Neural-network predictions for materials that may not exist (not calculations).

At the ML-r2SCAN level, cubic Zn2PtMn (100) (space group Fm-3m) shows a work function of 4.02 eV. According to ML-r2SCAN, monoclinic Sn5GaMo3 (010) (space group P2) has an adsorption energy of F by r2SCAN of -1.13 eV. According to ML-r2SCAN, monoclinic Sc8B2N3 (100) (space group C2/m) has a surface energy of 1.30 J/m2. At the ML-PBEsol level, orthorhombic SnHf2Sb3 (010) (space group Pmn2_1) shows a work function of 4.53 eV. According to ML-r2SCAN, cubic InMn7N2 (221) (space group Fm-3m) has a work function of 3.97 eV. At the ML-r2SCAN+rVV10 level, cubic ordered Mg1.875Zn0.125C (110) (space group F-43m) shows a surface energy of 1.33 J/m2. At the ML-RPBE level, orthorhombic Y5Ge4 (001) (space group Cmce) shows an adsorption energy of N by RPBE of -1.46 eV. According to ML-HSE06, tetragonal Al4BaAs2O12 (100) (space group I4/m) (from the bulk band edges) has an ionization potential of 8.39 eV. According to ML-r2SCAN, rhombohedral ordered Hg0.5Zn0.5S (space group R3m) has a bulk modulus of 68 GPa. According to ML-r2SCAN+rVV10 with HSE06 band edges, ZnO2H2(101) grown on Sr3GeO(100) has a valence offset (film less substrate) of -4.70 eV. At the ML-r2SCAN level, Al alloyed with Mn (T = 500 K) shows a free energy of segregation to grain boundaries of -0.10 eV. According to ML-r2SCAN, cubic Ta2HgO6 (space group Fm-3m) has a formation energy of -2.43 eV/atom. According to ML-r2SCAN, orthorhombic AlBaP (space group Pnma) has a formation energy of -0.92 eV/atom. According to ML-r2SCAN+D3, amorphous Ge25Ga13Se24Te38 (remark: a learned potential made the glass) has a formation energy of -0.15 eV/atom. At the ML-r2SCAN+rVV10 level, a-(SnO2)0.713(Ga2O3)0.121(ZnO)0.138(In2O3)0.029 (remark: a learned potential made the glass) shows a formation energy of -1.78 eV/atom. At the ML-HSE06 + SOC level, In0.375Ga0.625As0.8125Sb0.1875/AlAs0.75P0.25 on InP(001) (remark: this method failed a lab check) shows an electron barrier from the first layer into the second of 0.40 eV. According to ML-r2SCAN, tetragonal Tc3Co2Ga6Ca4 (space group I4/mmm) has a mean linear thermal expansion at 300 K of 12.4 ppm/K. According to ML-r2SCAN, the dilute limit of Co doping in hexagonal ruthenium metal (Ru) (space group P6_3/mmc) has a heat of solution from its element of 0.57 eV. At the ML-r2SCAN level, Y5Ti3Ga4Ru3 (space group P4/mmm) shows a plasma frequency of 2.24 eV. According to ML-r2SCAN+U, triclinic Gd2CuS2O14Te2 (space group P-1) has a bulk modulus of 56 GPa. According to ML-r2SCAN+rVV10, amorphous Zn80Se20 oxide (remark: a learned potential made the glass) has a Young's modulus of 77 GPa. At the ML-r2SCAN+rVV10 level, hexagonal Ho2CsTe3 (11-28) (space group P6_3/mmc) shows a surface energy of 0.51 J/m2. At the ML-r2SCAN level, cubic SnPtHf (space group F-43m) shows an electronic permittivity of 14.9. At the ML-r2SCAN level, the Be4B–AlGaSb2(110) interface shows an interface energy of 1.32 J/m². According to ML-r2SCAN, triclinic LuAuO2 (space group P-1) (remark: without LO-TO splitting) has a highest zone-center phonon of 657 cm-1. At the ML-HSE06 level, cubic MgNiBaTeO6 (space group F-43m) shows a predicted band gap of 3.52 eV. According to ML-r2SCAN, BaBiGaO4 (space group P21/m) has a static dielectric constant of 12.8. At the ML-r2SCAN level, KBrS4 (space group Pnma) shows a shear modulus of 5.0 GPa. According to ML-r2SCAN+rVV10, triclinic C16H14P4O3S (space group P-1) has an electron effective mass of 6.4 m_e. At the ML-r2SCAN+U level, NiZnO2 (space group R-3m) (remark: without LO-TO splitting) shows a highest zone-center phonon of 516 cm-1. At the ML-r2SCAN+rVV10 level, Ru(0001) with a cubic GaN(111)A overlayer, fit 3 (remark: this method failed a lab check) shows a work of separation of 3.87 J/m². According to an ML model of the study of adsorption in HSE06 (starting from r2SCAN's structures), orthorhombic VHfZnO4 (100) (space group Pnma) has an adsorption energy of NH3 by HSE06 of -0.96 eV.